Learned estimates of DFT results (not first-principles results):

With ML-DFT (r2SCAN), we obtain for Cu₄Zr₃ (I4/mmm) a CIELAB lightness L* of 79.5.
With ML-DFT (r2SCAN), we obtain for Ba₂AsO₄ (I4/mmm) a CIELAB lightness L* of 35.5.
Calculations on Ca3Y4Ge4Rh3 (P-6m2) with ML-DFT (r2SCAN) yield a CIELAB lightness L* of 74.5.
With ML-DFT (r2SCAN), we obtain for Ta2TiIrSi2Al3 (Amm2) a CIELAB lightness L* of 77.3.